Estimates, from a fitted model

For each compound: ML-estimated Debye temperature [K]; ML-estimated thermal conductivity [W/(m K)]; ML-estimated nanoindentation hardness [GPa]; ML-estimated bulk modulus B [gigapascals]
Al5C2Ge (I4/mcm) | 595, 10.0, 8, 123
SrBe2As2 | 393, 8.7, 6.3, 69
CaGe12Pt4 | 192, 8.5, 5.2, 113
Rh0.92V0.08C (Fm-3m) | 472, 12.1, 14, 256
PtGeN2 | 445, 51, 14, 206
ErRe2SiRh | 282, 10.8, 9, 201
SrY2NiO5 | 420, 2.83, 7.7, 138
LaSi3Au | 358, 25.3, 5.5, 107
Tb5(SnSb)2 | 225, 6.3, 3.3, 66
Ta4Mn2S8 | 284, 4.92, 5.7, 85
Tm4ZnIr | 211, 1.01, 3.8, 81
BaBe13 | 833, 35.9, 12, 89
MgDyGe | 330, 12.4, 4.7, 69
Nd11Ni3.98Pt0.02In9 | 224, 6.7, 3.3, 61
LuAlCo2 (Fm-3m) | 388, 39.0, 7.4, 139
In0.97Ga0.03As | 245, 13.0, 3.8, 59